Machine-learning estimates, not calculations

* MgO (Fm-3m), Sn_Mg–Y_Mg center: ML-predicted HSE06 binding energy of the complex (positive means attraction) for neutral defects 0.79 eV
* zinc-blende GaP, Re_Ga–Se_P center: ML-estimated HSE06 binding energy of the complex (positive means attraction) for neutral defects 1.15 eV
* HfSiO4 (I41/amd), La on Hf's site next to Sn on Hf's site: ML-estimated HSE06 binding energy of the complex (positive means attraction) for (La_Hf-Sn_Hf)^{1-} from La_Hf^{1-} + Sn_Hf^{0} 0.08 eV
* ferroelectric orthorhombic HfO2, Na_Hf–Te_O center: ML-HSE06 binding energy of the complex (positive means attraction) for (Na_Hf-Te_O)^{4-} from Na_Hf^{3-} + Te_O^{1-} 0.48 eV